At the ML-r2SCAN+rVV10 level, tetragonal Au2BaRb2O6 (I41/a, tetragonal) shows a bulk modulus of 51.1 GPa.
According to ML-r2SCAN+rVV10, tetragonal Y3Ge (P42/n, tetragonal) has a bulk modulus of 59 GPa.
At the ML-GGA-PBEsol level, trigonal La3BaN2 (P-3m1, trigonal) shows a bulk modulus of 34.7 GPa.
At the ML-r2SCAN+U+rVV10 level, orthorhombic Ga2ZnY2O7 (Pnnm, orthorhombic) shows a bulk modulus of 153 GPa.
At the ML-r²SCAN level, La9Ni13Bi7B15C7 (I-4m2) shows a bulk modulus of 108 GPa.
At the ML-r²SCAN level, orthorhombic Ge6As3Se5 (Pmma, orthorhombic) shows a bulk modulus of 28.5 GPa.
At the ML-r²SCAN level, monoclinic Ga2Al6Au2As7Te3 (C2, monoclinic) shows a bulk modulus of 64 GPa.
According to ML-r2SCAN+rVV10, orthorhombic W2UAg2O10 (Pnma, orthorhombic) has a bulk modulus of 82 GPa.